ML-r2SCAN+U gives CaFeSi4O10 [P1] (remark: without LO-TO splitting) a maximum zone-center phonon frequency (no LO-TO splitting) of 1170 cm⁻¹.
ML-r2SCAN+rVV10 gives CaBi<sub>8</sub>Te<sub>12</sub>Se<sub>2</sub> [P3m1, #156] (remark: without LO-TO splitting) a maximum zone-center phonon frequency (no LO-TO splitting) of 195 cm⁻¹.
ML-PBE0 predicts that CaTbLu2MnO7 [Pmc21] (remark: without LO-TO splitting) has a maximum zone-center phonon frequency (no LO-TO splitting) of 694 cm⁻¹.
ML-r2SCAN+rVV10 gives Na4MoSe5 [P1] (remark: without LO-TO splitting) a maximum zone-center phonon frequency (no LO-TO splitting) of 319 cm⁻¹.
ML-DFT (r2SCAN) predicts that ThS2 [Fd-3m] (remark: without LO-TO splitting) has a maximum zone-center phonon frequency (no LO-TO splitting) of 312 cm⁻¹.
ML-DFT (r2SCAN) predicts that Co6Ge2Si [P-62m] (remark: without LO-TO splitting) has a maximum zone-center phonon frequency (no LO-TO splitting) of 419 cm⁻¹.
ML-DFT (r2SCAN) predicts that SrGd<sub>2</sub>BeO<sub>5</sub> (strontium gadolinium beryllium oxide) [Pnma, #62] (remark: without LO-TO splitting) has a maximum zone-center phonon frequency (no LO-TO splitting) of 812 cm⁻¹.
ML-DFT (r2SCAN) predicts that CaGeSi [R-3m, #166] (remark: without LO-TO splitting) has a maximum zone-center phonon frequency (no LO-TO splitting) of 370 cm⁻¹.
ML-r2SCAN+rVV10 gives C<sub>14</sub>H<sub>8</sub>O<sub>4</sub> [P2<sub>1</sub>/c, #14] (remark: without LO-TO splitting) a maximum zone-center phonon frequency (no LO-TO splitting) of 3173 cm⁻¹.
ML-r2SCAN+U gives Ra<sub>2</sub>SrMoO<sub>6</sub> (radium strontium molybdenum oxide) [C2/m, #12] (remark: without LO-TO splitting) a maximum zone-center phonon frequency (no LO-TO splitting) of 781 cm⁻¹.
ML-r2SCAN+rVV10 predicts that SrSe2 [I4/mcm] (remark: without LO-TO splitting) has a maximum zone-center phonon frequency (no LO-TO splitting) of 257 cm⁻¹.
ML-DFT (r2SCAN) gives CuScB<sub>4</sub>Se<sub>8</sub> [P-42m, #111] (remark: without LO-TO splitting) a maximum zone-center phonon frequency (no LO-TO splitting) of 652 cm⁻¹.
ML-r2SCAN+rVV10 gives GaSnTaS<sub>5</sub> (gallium tin tantalum sulfide) [P2<sub>1</sub>/c, #14] (remark: without LO-TO splitting) a maximum zone-center phonon frequency (no LO-TO splitting) of 417 cm⁻¹.
ML-hybrid DFT (HSE06) predicts that Lu<sub>2</sub>Zr<sub>2</sub>O<sub>7</sub> (lutetium zirconium oxide) [Fd-3m, #227] (remark: without LO-TO splitting) has a maximum zone-center phonon frequency (no LO-TO splitting) of 800 cm⁻¹.
ML-r2SCAN0 gives Ca<sub>3</sub>V<sub>2</sub>O<sub>8</sub> (calcium vanadium oxide) [Cmce, #64] (remark: without LO-TO splitting) a maximum zone-center phonon frequency (no LO-TO splitting) of 953 cm⁻¹.
ML-DFT (r2SCAN) gives C4RhTe7 [C2/m] (remark: without LO-TO splitting) a maximum zone-center phonon frequency (no LO-TO splitting) of 1581 cm⁻¹.
ML-hybrid DFT (HSE06) gives LuMg<sub>3</sub>Fe<sub>4</sub>As<sub>6</sub>P<sub>5</sub> [P6<sub>3</sub>/mmc, #194] (remark: without LO-TO splitting) a maximum zone-center phonon frequency (no LO-TO splitting) of 462 cm⁻¹.
ML-DFT (r2SCAN) predicts that Sr<sub>2</sub>(SiN<sub>2</sub>)Cl<sub>2</sub> [C2/m, #12] (remark: without LO-TO splitting) has a maximum zone-center phonon frequency (no LO-TO splitting) of 1009 cm⁻¹.
ML-r2SCAN+U predicts that KMn(SiO<sub>3</sub>)F [P-6c2, #188] (remark: without LO-TO splitting) has a maximum zone-center phonon frequency (no LO-TO splitting) of 1034 cm⁻¹.
ML-r2SCAN+U gives Li3Fe(O2)3 [P6322] (remark: without LO-TO splitting) a maximum zone-center phonon frequency (no LO-TO splitting) of 883 cm⁻¹.
ML-r2SCAN+rVV10 predicts that AgNiAsSe<sub>4</sub> [I-4, #82] (remark: without LO-TO splitting) has a maximum zone-center phonon frequency (no LO-TO splitting) of 284 cm⁻¹.
ML-DFT (r2SCAN) predicts that CsRbMnF6 [F-43m] (remark: without LO-TO splitting) has a maximum zone-center phonon frequency (no LO-TO splitting) of 635 cm⁻¹.
ML-DFT (r2SCAN) predicts that Sr<sub>2</sub>Ag<sub>2</sub>BiRhF<sub>12</sub> [P2<sub>1</sub>, #4] (remark: without LO-TO splitting) has a maximum zone-center phonon frequency (no LO-TO splitting) of 518 cm⁻¹.
ML-r2SCAN+rVV10 predicts that GeSbF5 [Pbcm] (remark: without LO-TO splitting) has a maximum zone-center phonon frequency (no LO-TO splitting) of 596 cm⁻¹.
ML-r2SCAN+U predicts that LiGdCu<sub>6</sub>O<sub>8</sub> (lithium gadolinium copper oxide) [P2/m, #10] (remark: without LO-TO splitting) has a maximum zone-center phonon frequency (no LO-TO splitting) of 641 cm⁻¹.
ML-r2SCAN+rVV10 predicts that SnIrBr5 [C2/m] (remark: without LO-TO splitting) has a maximum zone-center phonon frequency (no LO-TO splitting) of 225 cm⁻¹.
ML-r2SCAN+rVV10 gives ordered MgS<sub>0.5</sub>Se<sub>0.5</sub> [Cm, #8] (remark: without LO-TO splitting) a maximum zone-center phonon frequency (no LO-TO splitting) of 352 cm⁻¹.
ML-DFT (r2SCAN) predicts that CuTeF<sub>6</sub> [C2/c, #15] (remark: without LO-TO splitting) has a maximum zone-center phonon frequency (no LO-TO splitting) of 540 cm⁻¹.
ML-r2SCAN+U gives WP4O12 [P-1] (remark: without LO-TO splitting) a maximum zone-center phonon frequency (no LO-TO splitting) of 1366 cm⁻¹.
ML-r2SCAN+U predicts that TlMnInCl<sub>4</sub> (thallium manganese indium chloride) [P2<sub>1</sub>/m, #11] (remark: without LO-TO splitting) has a maximum zone-center phonon frequency (no LO-TO splitting) of 284 cm⁻¹.
ML-DFT (r2SCAN) gives Mg<sub>2</sub>CSO<sub>6</sub> [Pnma, #62] (remark: without LO-TO splitting) a maximum zone-center phonon frequency (no LO-TO splitting) of 1536 cm⁻¹.
ML-r2SCAN+U predicts that LiNiO<sub>2</sub> (lithium nickel oxide) [I-4m2, #119] (remark: without LO-TO splitting) has a maximum zone-center phonon frequency (no LO-TO splitting) of 614 cm⁻¹.